Calculated results with some random noise added

With approximate HSE06, we obtain for Ga on Ge's site next to S on Ge's site in diamond-cubic Ge a fixed-charge binding energy (q = +1) of 1.12 eV.
With approximate HSE06, we obtain for substitutional Si on the Hf site as a nearest neighbour of N occupying one O site in polar orthorhombic HfO2 (remark: some electrons of N_O–Si_Hf(-3) may be the host's own) a complex binding energy, N_O(-1) + Si_Hf(-2) → N_O–Si_Hf(-3) of -0.73 eV.